Estimates for ideal, clean interfaces

formula  functional  remark  interfacial work of separation [J m-2]
LiGa(111) grown on RbHoO₂(10-14)  ML-r2SCAN+rVV10  this method failed a lab check: work of separation  0.9
ScRh₃(100) grown on tetragonal YSi₂(001)  ML-r2SCAN+rVV10  -  6.3
TaN(10-10) (P-6m2) grown on InGaO₃(0001)  ML-r2SCAN+rVV10  this method failed a lab check: work of separation  1.1
I4/mmm NbPd3(001) on R-3c NaNO3(11-20)  ML-r2SCAN+rVV10  this method failed a lab check: work of separation  1.2
LaPt₂(100) grown on ZrTe₃(001)  ML-r2SCAN+rVV10  -  1.6
Sb(01-15) grown on LaRh₂(110)  ML-r2SCAN+rVV10  -  2.4
bcc W(110) grown on RuS₂(100)  ML-r2SCAN+rVV10  this method failed a lab check: work of separation  3.2
Al(100) grown on FeNi₃(100)  ML-r2SCAN+rVV10  -  4.6
HfS₃(001) grown on HoNiSb(110)  ML-r2SCAN+rVV10  -  1.2
MoSi₂(101) grown on Hf₅Te₄(110)  ML-r2SCAN+rVV10  -  1.6
P6/mmm YCo5(10-10) on R-3m Ba3As2O8(0001)  ML-r2SCAN+rVV10  this method failed a lab check: work of separation  1
Ta₂GaC(0001) grown on ZrB₂(10-11)  ML-r2SCAN+rVV10  -  4.5